Co4LaSi4Sn2 (I-42m) was studied in ML-r2SCAN meta-GGA, where its cohesive energy with spin-orbit coupling equals 4.62 eV/atom.
Sr3Ce2HfP6 (C2/m) was studied in ML-r²SCAN+rVV10, where its cohesive energy with spin-orbit coupling equals 5.02 eV/atom.
Ag2TaY (I4/mmm) was studied in ML-r2SCAN meta-GGA, where its cohesive energy with spin-orbit coupling equals 4.29 eV/atom.
BaBr8I6Li4S2 (Cm) was studied in ML-r²SCAN+rVV10, where its cohesive energy with spin-orbit coupling equals 2.48 eV/atom.
Within ML-r2SCAN meta-GGA, Mg2O6PbTi (R3) is found to have a cohesive energy with spin-orbit coupling of 5.14 eV/atom.
Within ML-r2SCAN meta-GGA, MgWO4 (Pbcn) is found to have a cohesive energy with spin-orbit coupling of 6.07 eV/atom.
Au4Ba4GdIn2Os2 (P4/mbm) was studied in ML-r2SCAN meta-GGA, where its cohesive energy with spin-orbit coupling equals 3.96 eV/atom.
IrO6Pd2 (Amm2) was studied in ML-r²SCAN+rVV10, where its cohesive energy with spin-orbit coupling equals 4.28 eV/atom.